# A fitted model's guesses for known or invented materials (not first-principles results)

compound; space group; functional; estimated band gap [eV]
Sc2AuBiO6; No. 74; ML-DD-RSH-CAM with spin-orbit coupling; 2.84
Cd14Mg7K2Se22; No. 51; ML-HSE06; 1.96